ML-HSE06 + spin-orbit coupling predicts that In0.375Ga0.625As0.8125Sb0.1875/InxGa1−xAs (x = 0.5) grown on In0.3125Al0.6875As(001) (remark: this method failed a lab check) has a hole barrier from the first layer into the second of 0.3 eV.

ML-HSE06 + spin-orbit coupling gives Hg0.5Cd0.5Te/CdSe on ZnTe(001) (remark: this method failed a lab check) a hole barrier from the first layer into the second of 1.2 eV.

ML-HSE06 + spin-orbit coupling predicts that HgxZn1−xSe (x = 0.3125)/AlAs1−xSbx (x = 0.4375) grown on InP(001) (remark: this method failed a lab check) has a hole barrier from the first layer into the second of -0.6 eV.

ML-HSE06 + spin-orbit coupling predicts that InxAl1−xSb (x = 0.1875)/InxGa1−xAs (x = 0.3125) grown on Zn0.8125Mg0.1875Te(001) (remark: this method failed a lab check) has a hole barrier from the first layer into the second of 0.1 eV.

ML-HSE06 + spin-orbit coupling gives In0.0625Al0.9375As0.4375P0.5625/AlAs1−xPx (x = 0.6875) grown on GaAs(001) (remark: this method failed a lab check) a hole barrier from the first layer into the second of 0.1 eV.

ML-HSE06 + spin-orbit coupling predicts that In0.625Al0.375As0.9375P0.0625/Al0.9375Ga0.0625Sb on GaSb(001) (remark: this method failed a lab check) has a hole barrier from the first layer into the second of -0.3 eV.

ML-HSE06 + spin-orbit coupling predicts that Si0.375Ge0.5625Sn0.0625/ZnxMg1−xSe (x = 0.9375) grown on Si(001) (remark: this method failed a lab check) has a hole barrier from the first layer into the second of 1.4 eV.

ML-HSE06 + spin-orbit coupling gives Si1−xGex (x = 0.34375)/Si1−xGex (x = 0.21875) grown on Ge(110) (remark: this method failed a lab check) a hole barrier from the first layer into the second of 0.1 eV.